junction between β-In0.25Al0.75GaO3 and β-In0.5Al1.5O3 on a (−201) β-In0.5Ga1.5O3 substrate | an ML model of a dielectric-dependent hybrid + spin-orbit coupling (remark: this method failed a lab check) | conduction band step from β-Al0.75In0.25GaO3 to β-Al1.5In0.5O3: 0.5 eV
CaZrO3/BaTiO3 on PbHfO3(001) | an ML model of a dielectric-dependent hybrid + spin-orbit coupling (remark: this method failed a lab check) | conduction band step from CaZrO3 to BaTiO3: -2.2 eV
Sr0.5Pb0.5SnO3/BaTiO3 on La0.5Y0.5ScO3(001) | an ML model of a dielectric-dependent hybrid + spin-orbit coupling (remark: this method failed a lab check) | conduction band step from Sr0.5Pb0.5SnO3 to BaTiO3: -0.4 eV
junction between KNbO3 and BaHf0.25Zr0.75O3 on a (001) BaSnO3 substrate | an ML model of a dielectric-dependent hybrid + spin-orbit coupling (remark: this method failed a lab check) | conduction band step from KNbO3 to BaZr0.75Hf0.25O3: 2.1 eV
junction between LaIn0.75Sc0.25O3 and PbZrO3 on a (001) LaScO3 substrate | an ML model of a dielectric-dependent hybrid + spin-orbit coupling (remark: this method failed a lab check) | conduction band step from LaSc0.25In0.75O3 to PbZrO3: -1.5 eV
junction between NaNbO3 and KSbO3 on a (001) SrTiO3 substrate | an ML model of a dielectric-dependent hybrid + spin-orbit coupling (remark: this method failed a lab check) | conduction band step from NaNbO3 to KSbO3: -2.3 eV
BaSnO3/SrZr0.75Hf0.25O3 on SrHfO3(001) | an ML model of a dielectric-dependent hybrid + spin-orbit coupling (remark: this method failed a lab check) | conduction band step from BaSnO3 to SrZr0.75Hf0.25O3: 2.9 eV
junction between Na0.5K0.5NbO3 and NaSbO3 on a (001) La0.5Y0.5AlO3 substrate | an ML model of a dielectric-dependent hybrid + spin-orbit coupling (remark: this method failed a lab check) | conduction band step from K0.5Na0.5NbO3 to NaSbO3: -0.1 eV